Machine-learning estimates, not calculations

Calculations on a FePt(001)/ZnAl2Se4(001) stack with estimated r2SCAN+rVV10 (remark: this method failed a lab check: work of separation) yield a separation work of 2.01 J/m². With estimated r2SCAN+rVV10, we obtain for Pmmn CuTe(001) on Pmn21 AgCu2PS4(010) (remark: this method failed a lab check: work of separation) a separation work of 0.33 J/m². With estimated r2SCAN+rVV10, we obtain for a HfMo2(110)/NiAs(10-10) stack a separation work of 3.71 J/m². With estimated r2SCAN+rVV10, we obtain for a Pt2B(0001)/ZrW2(110) stack a separation work of 5.18 J/m².